Predictions of a model fitted to DFT for known or invented materials:

- Zr3Ru2Sb in P4/mmm: ML-r²SCAN interband imaginary permittivity ε″ at 1 eV 38.8
- Np2AuSe in P4_2/mnm, No. 136: ML-r²SCAN interband imaginary permittivity ε″ at 1 eV 28.3
- V3InCu8Ir in C2/m, No. 12: ML-r²SCAN interband imaginary permittivity ε″ at 1 eV 40.7
- Li3In2 in R-3m, No. 166: ML-r²SCAN interband imaginary permittivity ε″ at 1 eV 5.10
- Bi5Te in Cmmm: ML-r²SCAN interband imaginary permittivity ε″ at 1 eV 62
- Ca2YN2 in R-3m, No. 166: ML-r2SCAN+rVV10 interband imaginary permittivity ε″ at 1 eV 1.84
- Mg3Ti4Zn5Pd2 in P4/mmm, No. 123: ML-r²SCAN interband imaginary permittivity ε″ at 1 eV 45.7
- Ca5Ag4Zn in P4/mmm, No. 123: ML-r²SCAN interband imaginary permittivity ε″ at 1 eV 4.20
- Sc5TaAu4 in P4/mmm, No. 123: ML-r²SCAN interband imaginary permittivity ε″ at 1 eV 25.9
- TcFe5 in F-43m: ML-r²SCAN interband imaginary permittivity ε″ at 1 eV 51.5
- Ta5GeZn2 in I4/mcm: ML-r²SCAN interband imaginary permittivity ε″ at 1 eV 33.3
- Sc2Rh12Si7 in P-3, No. 147: ML-r²SCAN interband imaginary permittivity ε″ at 1 eV 43.1
- AlGaPoGe in Cmcm: ML-r2SCAN+rVV10 interband imaginary permittivity ε″ at 1 eV 5.38
- Sr2F3Mg2 in Cmmm: ML-r²SCAN interband imaginary permittivity ε″ at 1 eV 2.13
- CaLaTa2AlCu4 in Imm2, No. 44: ML-r²SCAN interband imaginary permittivity ε″ at 1 eV 36.6
- ZrTa2In in P4mm, No. 99: ML-r²SCAN interband imaginary permittivity ε″ at 1 eV 32.5
- La5Au2Ga2 in Cmce, No. 64: ML-r²SCAN interband imaginary permittivity ε″ at 1 eV 41.3
- CdPdZn6 in P4/mmm, No. 123: ML-r²SCAN interband imaginary permittivity ε″ at 1 eV 37.2
- Y6Zn15Cr2Ga4Sn3 in R-3m, No. 166: ML-r²SCAN interband imaginary permittivity ε″ at 1 eV 41.6
- ScNb7As2S10 in Pmc2_1, No. 26: ML-r²SCAN interband imaginary permittivity ε″ at 1 eV 6.3
- Pd8SbP2 in C2/m, No. 12: ML-r²SCAN interband imaginary permittivity ε″ at 1 eV 33.8
- ScMo2 in Fmmm, No. 69: ML-r²SCAN interband imaginary permittivity ε″ at 1 eV 43.4
- Ba2Pt2InGe3 in F-43m, No. 216: ML-r²SCAN interband imaginary permittivity ε″ at 1 eV 24.9
- NbV2S4 in P2_1/m, No. 11: ML-r²SCAN interband imaginary permittivity ε″ at 1 eV 12.3